Surrogate-model predictions (not calculations).

Calculations on interstitial Fe diffusion in Fe2Co3B16 [Pmma, No. 51] (path: the easiest) with ML-r²SCAN on a learned potential's paths yield an E_mig of 1.19 eV.

With ML-r²SCAN+U, we obtain for SnMg24Ni7O32 [Pm-3m, No. 221] a bulk modulus B0 of 170 GPa.

With ML-r²SCAN+rVV10 with HSE06 band edges, we obtain for lanthanum gallate (100) with a NdHg(100) overlayer (remark: this method failed a lab check; 4f levels left out) a Schottky barrier Φn of 1.23 eV.

With ML-HSE06, we obtain for CaLu10GeS8 [P4/nbm, No. 125] an estimated band-gap energy of 0.00 eV.

Calculations on CaBi2ScO6 [P21/c, No. 14] with ML-r²SCAN yield a formation energy of -2.21 eV atom⁻¹.

Calculations on Tl2CrH2F8 [C2/m, No. 12] with ML-r²SCAN+U (remark: without LO-TO splitting) yield a maximum zone-center phonon frequency (no LO-TO splitting) of 2968 cm⁻¹.

With ML-r²SCAN, we obtain for Nd2ZnSi3 [Imm2, No. 44] a formation energy of -0.73 eV atom⁻¹.

Calculations on amorphous As85Ta15 oxide with ML-r²SCAN (remark: a learned potential made the glass) yield a formation energy of -1.99 eV atom⁻¹.

Calculations on 60SnO2–24ZnO–16WO3 glass (mol%) with ML-r²SCAN+rVV10 (remark: a learned potential made the glass) yield a modulus of elasticity of 104 GPa.

Calculations on Sr6Mg23Sc3Sb3 [Cmmm, No. 65] with ML-r²SCAN, quasi-harmonic to first order yield a mean linear thermal expansion coefficient at 300 K from r2SCAN of 18.0 ppm/°C.

Calculations on a Nb vacancy defect in PuNbV5O17 [Fdd2, No. 43] (Δμ at the growth limit of lowest defect ΔHf) with ML-r²SCAN with HSE06 band edges (remark: further charges may be stable) yield an E_form (EF at midgap) of 5.97 eV.

With ML-r²SCAN, we obtain for the Al_Hf + Hf_Al antisite pair in Li4Al3Hf3O12I [P-43n, No. 218] (charge: 0) an antisite pair formation energy (nearby sites) of 1.87 eV.

With ML-HSE06, we obtain for O incorporated on the F sublattice in Ca2BiF [P21/c, No. 14] (remark: further charges may be stable) a (1−/0) charge transition level above the VBM of 0.05 eV.

Calculations on the Ca0.5Pb0.5HfO3/CaHf0.5Sn0.5O3 heterojunction grown on Ca0.5Pb0.5Zr0.5Sn0.5O3(001) with an ML model of a dielectric-dependent hybrid + SOC (remark: this method failed a lab check) yield a ΔEv (first layer relative to the second layer) of 1.58 eV.

With ML-r²SCAN, we obtain for the (20-21) facet of Sc7Ge3 [P63mc, No. 186] a specific surface energy of 1.35 J m⁻².

With ML-r²SCAN+rVV10, we obtain for ruthenium aluminide (110)/lanthanum oxybromide (001) (matlockite type) (remark: this method failed a lab check) a work of separation of 0.45 J m⁻².

With ML-r²SCAN+rVV10, we obtain for the (211) facet of sodium phosphide (Na3P) [Fm-3m, No. 225] an ionisation energy of 2.49 eV.

With ML-HSE06 + SOC, we obtain for the InGaAs (31.25% In)/In0.5Al0.5As0.375P0.625 heterojunction grown on InP(001) (remark: this method failed a lab check) a ΔEv (first layer relative to the second layer) of 0.49 eV.

With ML-r²SCAN+rVV10, we obtain for 56.2In2O3–43.8SiO2 glass (mol%) (remark: a learned potential made the glass) a formation energy of -2.14 eV atom⁻¹.

With ML-r²SCAN, we obtain for Ag2CdSnSeS3 [Cm, No. 8] a bulk modulus B0 of 55 GPa.

With ML-GGA-PBEsol, we obtain for the (10-1) facet of La6CoRu2 [P21/c, No. 14] a vacuum work function of 2.62 eV.

Calculations on Hf7S3N2 [I4/mmm] with ML-r²SCAN yield a plasma frequency of 3.85 eV.

With an ML model of a dielectric-dependent hybrid + SOC, we obtain for the potassium tantalate/strontium stannate heterojunction grown on K0.5Ag0.5Ta0.75Sb0.25O3(001) (remark: this method failed a lab check) a ΔEv (first layer relative to the second layer) of 0.47 eV.

With ML-r²SCAN+rVV10, we obtain for Be2VN3 [Cmc21, No. 36] a directionally averaged lattice thermal conductivity κl at 300 K for a monoisotopic composition (Peierls–Boltzmann equation, r2SCAN) of 52 W/m·K.

With ML-r²SCAN+rVV10, we obtain for 65.5SiO2–14.9Y2O3–19.5GeO2 glass (mol%) (remark: a learned potential made the glass) a ρ of 3.38 g/cm3.

With ML-r²SCAN, we obtain for LaMg3N3 [Pc, No. 7] a static dielectric constant of 24.4.

With ML-r²SCAN+rVV10 with HSE06 band edges, we obtain for Pt3Sn(111)/Ca-ended calcium titanate (010) (orthorhombic perovskite type) a Schottky barrier Φn of 1.45 eV.

With ML-r²SCAN+rVV10, we obtain for Pm-3m NdZn(100) on Pm-3n Nb3Pt(110) (remark: this method failed a lab check) a work of separation of 3.78 J m⁻².

Calculations on a dilute Au solute in Te [Im-3m] with ML-r²SCAN yield a solution energy relative to the elemental solute of -0.07 eV.

With ML-r²SCAN+rVV10 with HSE06 band edges, we obtain for an In vacancy defect in Bi4In2Se9 [P-3c1, No. 165] (Δμ at the growth limit of lowest defect ΔHf) (remark: further charges may be stable) an E_form (EF at midgap) of 0.59 eV.

Calculations on lead sulfide (100) on Ba2ZrS4(001) with ML-r²SCAN+rVV10 with HSE06 band edges yield a ΔEv (film relative to the substrate) of 1.17 eV.

With ML-r²SCAN+D3, we obtain for amorphous As36Ge13Sc12Se34Te5 (remark: a learned potential made the glass) a formation energy of -0.27 eV atom⁻¹.